Estimates for ideal, clean interfaces

Q: What does estimated r2SCAN+rVV10 give for W2C(101) (ζ-Fe2N structure) with a Fe(110) overlayer (remark: this method has passed no lab check, and failed one on pairs that react)?
A: The work of separation (WoS) is 4.69 J m-2.

Q: What does estimated r2SCAN+rVV10 give for CuAl2(101) on a Zr3GeO8(103) substrate (remark: this method failed a lab check: work of separation)?
A: The work of interfacial separation is 2.37 J m-2.

Q: What does estimated r2SCAN+rVV10 give for Fm-3m Co2FeAl(110) on Pnma GdScO3(100) (remark: this method failed a lab check: work of separation)?
A: The work of interfacial separation is 1.66 J m-2.

Q: What does estimated r2SCAN+rVV10 give for P63mc PbI2(0001) [4H polytype] on P63/mmc Al5C3N(0001)?
A: The work of interfacial separation is 0.27 J m-2.

Q: What does estimated r2SCAN+rVV10 give for Pt2Si3(0001) on a LaTe(100) substrate?
A: The work of interfacial separation is 2.02 J m-2.

Q: What does estimated r2SCAN+rVV10 give for Sb(0001) on VN(001) (rock salt structure) (remark: this method has passed no lab check, and failed one on pairs that react)?
A: The work of separation (WoS) is 0.8 J m-2.

Task: estimate the estimated r2SCAN+rVV10 result for Re(10-10) on a bcc W(110) substrate.
Answer: work of interfacial separation 5.98 J m-2

Task: estimate the estimated r2SCAN+rVV10 result for Cmcm Zr3AlN(001) on I41/amd Sn(101).
Answer: work of interfacial separation 2.46 J m-2

Task: estimate the estimated r2SCAN+rVV10 result for Hf3Ge(110) on a MgAu(110) substrate.
Answer: work of interfacial separation 3.12 J m-2

Q: What does estimated r2SCAN+rVV10 give for Sr3Ti2O7(001) on a NaTmS2(10-14) substrate?
A: The work of interfacial separation is 1.33 J m-2.

Q: What does estimated r2SCAN+rVV10 give for Fm-3m TbTe(100) on Pnma PbBr2(100) (remark: this method failed a lab check: work of separation)?
A: The work of interfacial separation is 0.74 J m-2.

Q: What does estimated r2SCAN+rVV10 give for P63/mmc Na3Sb(0001) on F-43m ScAuSn(100)?
A: The work of interfacial separation is 1 J m-2.

Task: estimate the estimated r2SCAN+rVV10 result for Co2MnSi(211) on a Ru(0001) substrate.
Answer: work of interfacial separation 4.59 J m-2

Task: estimate the estimated r2SCAN+rVV10 result for Fm-3m LaTe(100) on Cmcm Pd3S(111).
Answer: work of interfacial separation 2.37 J m-2

Q: What does estimated r2SCAN+rVV10 give for RbCaF3(110) on a Ba2Bi2O5(100) substrate?
A: The work of interfacial separation is 0.62 J m-2.

Q: What does estimated r2SCAN+rVV10 give for Pnma Cr3C2(001) on Pnma CaZrO3(100) (remark: this method failed a lab check: work of separation)?
A: The work of interfacial separation is 2.29 J m-2.